Surrogate-model predictions

With ML-predicted r²SCAN+rVV10, we obtain for a film of hexagonal Ti$_{2}$GaC(0001) on hexagonal Zr$_{5}$Al$_{3}$C(0001) a work of separation W$_{sep}$ of 3.83 J/m2.

Calculations on a film of hexagonal Re(10-11) on cubic Ge(100) with ML-predicted r²SCAN+rVV10 (remark: this method failed a lab check: work of separation) yield a work of separation W$_{sep}$ of 3.3 J/m2.

With ML-predicted r²SCAN+rVV10, we obtain for a film of NaCl-type TbN(100) on cubic MgAl$_{2}$O$_{4}$(100) a work of separation W$_{sep}$ of 2.01 J/m2.

Calculations on a film of hexagonal Hf(0001) on hexagonal Al$_{5}$C$_{3}$N(0001) with ML-predicted r²SCAN+rVV10 (remark: this method failed a lab check: work of separation) yield a work of separation W$_{sep}$ of 3.3 J/m2.

Calculations on a film of MgCu2-type NdPt$_{2}$(100) on trigonal La$_{2}$O$_{2}$S(01-11) with ML-predicted r²SCAN+rVV10 (remark: this method failed a lab check: work of separation) yield a work of separation W$_{sep}$ of 1.35 J/m2.

With ML-predicted r²SCAN+rVV10, we obtain for a film of cubic BaNbO$_{3}$(111) on fcc Cu(111) a work of separation W$_{sep}$ of 2.45 J/m2.

Calculations on a film of cubic TiRu(100) on orthorhombic Ag$_{2}$GeS$_{3}$(010) with ML-predicted r²SCAN+rVV10 (remark: this method failed a lab check: work of separation) yield a work of separation W$_{sep}$ of 3.43 J/m2.

Calculations on a film of tetragonal Nb$_{5}$Te$_{4}$(110) on α-Ga(111) with ML-predicted r²SCAN+rVV10 yield a work of separation W$_{sep}$ of 0.87 J/m2.

With ML-predicted r²SCAN+rVV10, we obtain for a film of hexagonal Zr(10-11) on cubic ScS(100) a work of separation W$_{sep}$ of 1.88 J/m2.

Calculations on P4/mmm CoPt(001) on C2/m Ga2O3(100) with ML-predicted r²SCAN+rVV10 (remark: this method failed a lab check: work of separation) yield a work of separation W$_{sep}$ of 1.06 J/m2.

Calculations on a film of trigonal CaI$_{2}$(0001) on cubic ZnS(111)A with ML-predicted r²SCAN+rVV10 yield a work of separation W$_{sep}$ of 0.17 J/m2.

Calculations on a film of TiSi$_{2}$(001) [Cmcm] on hexagonal Mg(10-10) with ML-predicted r²SCAN+rVV10 yield a work of separation W$_{sep}$ of 1.69 J/m2.